Estimates for ideal, clean interfaces

| Formula | Method | Interface separation energy [J/m2] |
|---|---|---|
| I4/mmm TaNi2(001)/I4_1/amd Mo2N(100) junction | surrogate r2SCAN+rVV10 | 4.09 |
| Pnma BaH2(001)/I4/mmm SnF4(001) junction | surrogate r2SCAN+rVV10 | 0.87 |